ML-r2SCAN meta-GGA gives the (118) face of intermetallic Ti4ZnSn7 in I-4m2, #119 a surface energy per unit area of 1.0 J m-2.